Learned estimates of DFT results.

## orthorhombic disilicon dinitride oxide (110) contacted by cubic Nb3Pt (110)
ML-r²SCAN+rVV10 with HSE06 band edges results
remark: this method failed a lab check
n-type Schottky barrier height: 3.48 eV

## Fm-3m Al(111) on P-3m1 La2O2S(0001)
ML-r²SCAN+rVV10 with HSE06 band edges results
remark: this method failed a lab check
n-type Schottky barrier height: 0.86 eV

## zircon-type calcium chromate (101) contacted by orthorhombic ZrPtGe (100)
ML-r²SCAN+rVV10 with HSE06 band edges results
remark: this method failed a lab check
n-type Schottky barrier height: 0.10 eV

## orthorhombic barium metasilicate (001) contacted by bcc potassium (111)
ML-r²SCAN+rVV10 with HSE06 band edges results
remark: this method failed a lab check
n-type Schottky barrier height: 1.28 eV